Estimates from a network trained on simulations for known or invented materials (not calculations)

compound  symmetry  case  functional  remark  result
Tl2W2O7  P-1  at 300 K  ML-r2SCAN  -  isotopically pure lattice thermal conductivity 0.76 W/m-K
Sr2LaAlSe5  P21, monoclinic  -  ML-r2SCAN+rVV10  -  hole effective mass 1.16 m₀
CaGa2P2  P2/m, monoclinic  -  ML-r2SCAN+rVV10  -  rigidity modulus 51 GPa
V2MoPt  Fm-3m, cubic  -  ML-r2SCAN  -  Drude plasma energy ħΩ_p 3.86 eV
Ba0.5Sr0.5TiO3/KTa0.5Nb0.5O3 interface, pseudomorphic on AgNbO3(001)  -  -  an ML model of a dielectric-dependent hybrid with spin–orbit coupling  this method failed a lab check  valence band offset (first layer relative to the second layer) 0.41 eV
β-Al0.5In0.5GaO3/β-(Al0.75Ga0.25)2O3 interface, pseudomorphic on β-Ga2O3(−201)  -  -  an ML model of a dielectric-dependent hybrid with spin–orbit coupling  this method failed a lab check  conduction band offset (second layer relative to the first layer) 1.11 eV
ordered CdTe0.8S0.2  Imm2, orthorhombic  Te-on-Cd antisite (Te_Cd), at the allowed chemical potentials that minimize its formation energy  ML-r2SCAN+rVV10 with HSE06 band edges  further charges may be stable  formation energy (E_F = E_g/2) 1.46 eV
β-(Al0.625Ga0.375)2O3/β-Al1.25In0.5Ga0.25O3 interface, pseudomorphic on β-Al0.75Ga1.25O3(010)  -  -  an ML model of a dielectric-dependent hybrid with spin–orbit coupling  this method failed a lab check  conduction band offset (second layer relative to the first layer) -1.04 eV
a-SiO2/a-HfO2 (oxide layer: 50% Nb + 50% Pm)  -  -  ML-r2SCAN  a learned potential made the glass; this method failed a lab check; the HfO2 is largely crystalline  change in threshold voltage -0.288 V
InAlP (In fraction 0.8125)/AlPSb (Sb fraction 0.625) interface, pseudomorphic on Zn0.25Cd0.75Se(001)  -  -  ML-HSE06 with spin–orbit coupling  this method failed a lab check  conduction band offset (second layer relative to the first layer) 0.26 eV
Cs4Ca3Cl10  I4/mmm, tetragonal  -  ML-r2SCAN+rVV10  -  heat of formation -2.65 eV per atom
NbMgBr3  Immm, orthorhombic  -  ML-r2SCAN+rVV10  -  m_e* 2.43 m₀